Surrogate-model predictions

Calculations on C15 PrPt2 (100) on top of rhombohedral CdCN2 (11-20) with estimated r²SCAN+rVV10 (remark: this method failed a lab check: work of separation) yield an interfacial work of separation of 1.83 J m⁻². With estimated r²SCAN+rVV10, we obtain for orthorhombic Sr2Ta2O7 (010) on top of tetragonal Cu2ZnSnSe4 (100) an interfacial work of separation of 0.32 J m⁻². Calculations on W5Si3-type V5Si3 (110) on top of tetragonal Ni3P (101) with estimated r²SCAN+rVV10 yield an interfacial work of separation of 4.15 J m⁻². Calculations on hexagonal Co (0001) on top of orthorhombic BaAu2P4 (001) with estimated r²SCAN+rVV10 (remark: this method failed a lab check: work of separation) yield an interfacial work of separation of 2.77 J m⁻². With estimated r²SCAN+rVV10, we obtain for orthorhombic TiSi (210) on top of ε-ZnO2H2 (101) (remark: this method failed a lab check: work of separation) an interfacial work of separation of 1.15 J m⁻². Calculations on L12 ScRh3 (100) on top of tetragonal MnIr (110) with estimated r²SCAN+rVV10 yield an interfacial work of separation of 4.89 J m⁻². Calculations on Pm-3n Nb3Au(110) on Pnma GdAlO3(001) with estimated r²SCAN+rVV10 (remark: this method failed a lab check: work of separation) yield an interfacial work of separation of 2.44 J m⁻². With estimated r²SCAN+rVV10, we obtain for cubic Ba3SnO (110) on top of cubic ZrIr3 (100) an interfacial work of separation of 2.17 J m⁻². With estimated r²SCAN+rVV10, we obtain for Co2Si-type Ni2Ge (001) on top of tetragonal Pd4Se (100) an interfacial work of separation of 3.66 J m⁻². With estimated r²SCAN+rVV10, we obtain for orthorhombic Ag3Sn (100) on top of trigonal Ag2BaS2 (0001) (remark: this method failed a lab check: work of separation) an interfacial work of separation of 0.97 J m⁻². With estimated r²SCAN+rVV10, we obtain for P63mc ZnO(10-10) on Pbca HfO2(001) an interfacial work of separation of 1.56 J m⁻². Calculations on cubic Cu3NbS4 (100) on top of tetragonal Si3Ge (110) [diamond structure (100)] with estimated r²SCAN+rVV10 yield an interfacial work of separation of 1.25 J m⁻². With estimated r²SCAN+rVV10, we obtain for TiSi2 (021) [Cmcm] on top of cubic CoAl (110) an interfacial work of separation of 3.14 J m⁻². Calculations on hexagonal HfB2 (11-20) on top of cubic BaSnO3 (100) with estimated r²SCAN+rVV10 (remark: this method failed a lab check: work of separation) yield an interfacial work of separation of 2.78 J m⁻². With estimated r²SCAN+rVV10, we obtain for cubic HfRu (100) on top of SiO2 (001) [P4_12_12] (remark: this method failed a lab check: work of separation) an interfacial work of separation of 2.98 J m⁻². Calculations on orthorhombic AgCuS (010) on top of cubic ZnSe (110) with estimated r²SCAN+rVV10 yield an interfacial work of separation of 0.52 J m⁻². With estimated r²SCAN+rVV10, we obtain for cubic V3Si (100) on top of tetragonal Hf2Si (001) an interfacial work of separation of 4.41 J m⁻². With estimated r²SCAN+rVV10, we obtain for Fe (110) deposited on CrB-type TaB (111) (remark: this method has passed no lab check, and failed one on pairs that react) an interfacial work of separation of 4.67 J m⁻². Calculations on trigonal Ta2C (0001) on top of tetragonal TaMoN (001) with estimated r²SCAN+rVV10 yield an interfacial work of separation of 3.07 J m⁻². With estimated r²SCAN+rVV10, we obtain for 3C-Ag (111) on top of cubic Li2Se (111) (remark: this method failed a lab check: work of separation) an interfacial work of separation of 0.57 J m⁻². Calculations on orthorhombic Mo2C (111) on top of tetragonal TaAs (001) with estimated r²SCAN+rVV10 yield an interfacial work of separation of 5.07 J m⁻². With estimated r²SCAN+rVV10, we obtain for P63/mmc MgMoN2(10-12) on Fm-3m NiO(100) an interfacial work of separation of 1.34 J m⁻². With estimated r²SCAN+rVV10, we obtain for P63/mmc Ta2AlC(0001) on Pm-3m LaZn(111) an interfacial work of separation of 3.22 J m⁻². Calculations on hexagonal Co (10-11) on top of layered LiNbO2 (0001) with estimated r²SCAN+rVV10 (remark: this method failed a lab check: work of separation) yield an interfacial work of separation of 1.01 J m⁻².